Neural-network predictions for known or invented materials (not first-principles results)

triclinic C₇TiO₁₆ (space group P-1) was studied in ML-HSE06, where its high-frequency dielectric constant equals 2.87.
Within ML-r²SCAN, CaMg2Zn9 (space group R-3m) is found to have an E_form of -0.18 eV per atom.
Within ML-r2SCAN+rVV10, Zn–Ga–Sn–O glass (32.8 at.% Zn, 11.5 at.% Ga, 1.8 at.% Sn and 53.8 at.% O) (remark: a learned potential made the glass) is found to have an energy of formation of -1.69 eV per atom.
orthorhombic Ba₂InSc₂AlO₈ (space group Pmc2₁) was studied in ML-r²SCAN, where its incompressibility equals 127 GPa.
Within ML-r²SCAN, C₄₉-TiSi₂ in contact with InP(110) is found to have an interfacial energy per unit area (γ_int) of 0.87 J/m².
Within ML-r²SCAN, orthorhombic sodium metasilicate (Na₂SiO₃) (space group Cmc2₁) is found to have an effective hole mass of 5.6 m_0.
Within ML-r2SCAN with HSE06 band edges, Ba replacing Sr (BaSr) in tetragonal Sr₂OS (space group I-42d) (under the most favorable growth conditions for the defect) (remark: further charges may be stable) is found to have a defect formation energy at mid-gap of 0.40 eV.
Within ML-r2SCAN+rVV10 with HSE06 band edges, hexagonal Cd(0001) deposited on t-HfO₂(101) (remark: this method failed a lab check) is found to have an Ec − EF at the interface of 1.80 eV.
monoclinic K₂ZrTe₃ (space group C2/m) was studied in ML-HSE06, where its high-frequency dielectric constant equals 6.76.
Within ML-r2SCAN+rVV10, orthorhombic SrSnSb (space group Cmcm) is found to have a plasma energy ħω_p of 4.63 eV.
Within ML-r²SCAN, a pair of Ga_Nb and Nb_Ga antisite defects in monoclinic Ba₂₀Ga₅Nb₇O₄₄ (space group Pm) (charge: 0) is found to have a ΔE for site exchange of a nearby atom pair of -0.06 eV.
the Zn₀.₈₁₂₅Mg₀.₁₈₇₅S₀.₁₂₅Se₀.₈₇₅/CdS interface, pseudomorphic on GaAs(110) was studied in ML-HSE06 + spin-orbit coupling (remark: this method failed a lab check), where its hole barrier from Zn₀.₈₁₂₅Mg₀.₁₈₇₅S₀.₁₂₅Se₀.₈₇₅ into CdS equals 0.25 eV.
Within ML-r2SCAN+rVV10, amorphous Sc66Si19Hf13Mo2 oxide (remark: a learned potential made the glass) is found to have an energy of formation of -3.59 eV per atom.
Within ML-r2SCAN+rVV10, the TiC(100)/single-layer BiOBr contact is found to have an energy per unit area to separate the interface into unrelaxed slabs of 0.33 J/m².
Within an ML model of a learned potential, amorphous Sb20Ge12Se38Te30 is found to have a mass density of 5.08 g cm⁻³.
Within ML-HSE06, monoclinic Ba₂Sn₂O₅ (space group P2) is found to have an estimated bandgap of 2.26 eV.